Estimated by a model fitted to DFT

* θ-Al2O3, complex of B replacing an Al atom and Mg in place of one Al atom: ML-estimated HSE06 Fermi-level-dependent binding energy at the conduction band's bottom 0.16 eV
* c-Si, complex of a hydrogen atom at an interstitial site and an extra, interstitial manganese atom: ML-predicted HSE06 E_B (neutral) 2.22 eV
* beta-Si3N4, P at a site normally held by Si as a nearest neighbour of a single Li atom replacing Si: surrogate HSE06 binding energy of the -2 complex 2.17 eV
* zinc-blende ZnS, Ag replacing a Zn atom paired with In substituting for Zn: estimated HSE06 binding energy (positive if they attract) (Fermi level at the conduction band's bottom) 0.28 eV
* monoclinic HfO2, Se_O substitutional defect paired with La substituting for Hf at nearest-neighbour distance: ML-HSE06 binding energy, neutral complex from neutral partners 1.62 eV
* sinoite (Si2N2O), Be_Si-C_N pair: estimated HSE06 (remark: shallow levels aren't counted) -2/-3 level, VBM-referenced 4.59 eV
* cubic diamond (C), Cd on the C sublattice and the Li_i defect on neighbouring sites: ML-predicted HSE06 charge-neutral pair binding energy 5.89 eV
* zircon, ZrSiO4, C_O–V_O pair carrying total charge +2: ML-r2SCAN migration energy 2.23 eV
* wurtzite AlN, Lu on Al's site next to interstitial C: ML-estimated HSE06 (remark: shallow levels aren't counted) transition level above valence band (+2/+1) 1.63 eV
* rock-salt MgO, H_i defect and the In_Mg substitutional defect side by side: ML-predicted HSE06 binding energy of the neutral pair 2.77 eV
* zinc-blende AlAs, Ca in interstitial configuration in the +2 charge state: ML-r2SCAN long-range migration barrier 1.47 eV
* rutile SnO2, Zn on Sn's site next to interstitial K: surrogate HSE06 binding energy for E_F pinned at the valence band's top 0.15 eV